Within ML-r2SCAN+rVV10, Li3AgSe2 [Ibam] is found to have a Tr(κL)/3 of the isotopically pure material at 300 K (BTE, r2SCAN functional) of 2.25 W/(m K). the Ga (010)/single-layer MoSi2N4 contact was studied in ML-r2SCAN+rVV10, where its unrelaxed work of separation W_sep equals 0.25 J/m². Within ML-r²SCAN, a (101) slab of Zr6Sc9B10N10 [I4/mmm] is found to have an E_surf of 2.31 J/m². Within ML-r2SCAN with HSE06's shift, titanium aluminum niobium oxide glass (Ti0.76Al0.17Nb0.07O1.95) (remark: a learned potential made the glass; this method failed a lab check) is found to have a predicted Eg (Tauc) of 4.05 eV. Te-Si-Ge-S glass (10 at.% Si, 7 at.% Ge and 2 at.% S, balance Te) was studied in ML-r2SCAN with HSE06's shift (remark: a learned potential made the glass; this method failed a lab check), where its predicted Eg (Tauc) equals 0.67 eV. Within ML-r²SCAN, a (01-12) slab of Ba3Sr2Te6 [R-3c] is found to have an E_surf of 0.35 J/m². Within ML-r²SCAN, SrRu2Sn3 [Cmcm] is found to have an intraband plasma frequency of 2.94 eV. AcYMgV4Cr2O18 [I-4m2] was studied in ML-r2SCAN+U, where its hole mass equals 7.5 m_e. Within ML-r²SCAN, Ho6RhBi2 [P-62m] is found to have a direction-averaged coefficient of linear thermal expansion (CLTE) at 300 K of 12.6 ppm/°C. C10H16N2O3S4 [C2/c] was studied in ML-r2SCAN+rVV10, where its average electron effective mass equals 5.8 m_e. A Pd atom occupying an In lattice site in In(SeO3)(OH) [P-1] was studied in ML-r2SCAN with HSE06 band edges (remark: further charges may be stable), where its E(0/-) - E_VBM equals 2.50 eV. Within ML-HSE06, a N-on-Ge antisite in MnGeN2 [I-42d] (remark: further charges may be stable) is found to have an E(+/0) - E_VBM of 1.37 eV.